| Compound | Symmetry | Theory | Surface energy [J/m2] |
|---|---|---|---|
| (100)-oriented Fe14ZnAl surface | P4/mmm | ML-r2SCAN | 2.3 |
| (001)-oriented BiSbCl8 surface | Pnma | ML-r2SCAN | 0.0 |